Machine-learning estimates, not calculations

According to ML-HSE06, a titanium–germanium defect pair (Ti(Ga)–Ge(Ga)) in GaN (remark: shallow levels aren't counted) has a double donor level (+/2+) above Ev of 2.37 eV.
According to ML-HSE06, a zinc–manganese defect pair (Zn(Ti)–Mn(Ti)) in tetragonal SrTiO3 [I4/mcm] (remark: shallow levels aren't counted) has a triple donor level (2+/3+) above Ev of 0.31 eV.
At the surrogate HSE06 level, a gold–silver defect pair (Au(Si)–Ag(Si)) in Si (remark: shallow levels aren't counted) shows an acceptor level (-/0) above Ev of 0.69 eV.
According to ML-estimated HSE06, C on O's site next to N on O's site in alpha-quartz GeO2 [P3121] (remark: shallow levels aren't counted) has a transition level (3+/4+) above Ev of 0.26 eV.